Properties predicted by machine learning for possibly hypothetical materials (not simulated directly)

ML-r2SCAN+rVV10 gives orthorhombic CdRbBr3 (Pnma, No. 62) a formation enthalpy of -1.46 eV/atom.
ML-r²SCAN gives Ti3Cr3GaGe2 (P-62m) a formation enthalpy of -0.40 eV/atom.